Machine-learning estimates, not calculations

ML-r²SCAN+rVV10 predicts that C2/m BaBiO3(10-1) on F-43m AlSb(110) has a work of separation of 2.28 J/m².

ML-r²SCAN+rVV10 predicts that Fm-3m Cu(110)/P4/nmm HfSiS(001) has a work of separation of 1.32 J/m².